Output of a DFT surrogate for known or invented materials:

Within ML-r²SCAN, amorphous Ga0.68Nb0.32O1.82 (remark: a learned potential made the glass) is found to have a static dielectric constant of 13.7.

LaSrB4 (Pbam) was studied in ML-r²SCAN, where its bulk modulus equals 92 GPa.